# Learned estimates of DFT results

intermetallic Mn₂Fe₃Ni₃ (P-4m2, tetragonal) was studied in ML-r2SCAN meta-GGA, where its bulk modulus B_0 equals 163 GPa.
Within ML-r2SCAN meta-GGA, lanthanum niobium oxide (La₂NbO₄) (P2/m, monoclinic) is found to have a bulk modulus B_0 of 135 GPa.
Within ML-r2SCAN meta-GGA, hafnium beryllium bismuth antimonide (Hf₁₆Be₄Bi₇Sb) (I4/mcm, tetragonal) is found to have a bulk modulus B_0 of 106 GPa.
Within ML-r2SCAN meta-GGA, NdO(OLi) (Cmc2₁, orthorhombic) is found to have a bulk modulus B_0 of 111 GPa.
intermetallic HfNiIrGa (I-4m2, tetragonal) was studied in ML-r2SCAN meta-GGA, where its bulk modulus B_0 equals 203 GPa.
Ba₅GaTe₂As₄O₂₁ (P-1, triclinic) was studied in ML-r2SCAN meta-GGA, where its bulk modulus B_0 equals 54 GPa.
technetium manganese silicide (Tc₂MnSi) (Fm-3m, cubic) was studied in ML-r2SCAN meta-GGA, where its bulk modulus B_0 equals 249 GPa.
Within ML-r2SCAN meta-GGA, potassium vanadium oxide (KVO₃) (C222₁, orthorhombic) is found to have a bulk modulus B_0 of 24.4 GPa.
Within ML-r2SCAN+rVV10, Y₃TiInSnSb₆ (P6₃/mmc, hexagonal) is found to have a bulk modulus B_0 of 61 GPa.
Ti₆Al₄V₃In₄Au₅ (P1, triclinic) was studied in ML-r2SCAN meta-GGA, where its bulk modulus B_0 equals 117 GPa.
yttrium nickel germanide (Y₃NiGe₃) (Imm2, orthorhombic) was studied in ML-r2SCAN meta-GGA, where its bulk modulus B_0 equals 90 GPa.
Zr₂AtCl₅ (Amm2, orthorhombic) was studied in ML-r2SCAN+rVV10, where its bulk modulus B_0 equals 19.4 GPa.
ruthenium aluminum silicide (RuAlSi) (P-1, triclinic) was studied in ML-r2SCAN meta-GGA, where its bulk modulus B_0 equals 185 GPa.
Sr₂Ti₃Si₄Ni₃P₄ (C2/m, monoclinic) was studied in ML-r2SCAN+rVV10, where its bulk modulus B_0 equals 111 GPa.
Within ML-r2SCAN+rVV10, C₁₀H₁₀BrF₆N₂P (P2₁/c, monoclinic) is found to have a bulk modulus B_0 of 13.5 GPa.
Within ML-r2SCAN meta-GGA, palladium tin germanide (PdSnGe) (F-43m, cubic) is found to have a bulk modulus B_0 of 99 GPa.
Within ML-r2SCAN+rVV10, Ba4SrCa3V8Ge8 (R3m) is found to have a bulk modulus B_0 of 38.5 GPa.
Sc₃HfGeSi₇ (Pmm2, orthorhombic) was studied in ML-r2SCAN meta-GGA, where its bulk modulus B_0 equals 106 GPa.
Within ML-r2SCAN meta-GGA, copper zinc ruthenium oxide (CuZnRuO₄) (Imma, orthorhombic) is found to have a bulk modulus B_0 of 173 GPa.
sodium thallium niobium sulfide (Na₂TlNbS₄) (Fmm2, orthorhombic) was studied in ML-r2SCAN+rVV10, where its bulk modulus B_0 equals 25.5 GPa.
Within ML-r2SCAN+rVV10, La₆Ta₃Al₆Re₂Os (P-6, hexagonal) is found to have a bulk modulus B_0 of 85 GPa.
Within ML-r2SCAN meta-GGA, sodium strontium zirconium fluoride (Na₂SrZrF₈) (P-1, triclinic) is found to have a bulk modulus B_0 of 54 GPa.
SnMoO₂F₆ (Amm2, orthorhombic) was studied in ML-r2SCAN+U+rVV10, where its bulk modulus B_0 equals 33.4 GPa.
Fe4GaAl5 (Pmmm) was studied in ML-r2SCAN meta-GGA, where its bulk modulus B_0 equals 118 GPa.